# ML estimates for real and hypothetical materials (not calculations)

Ta₆N in P3̄1m by ML-r2SCAN => DOS(EF) 0.583 per eV per atom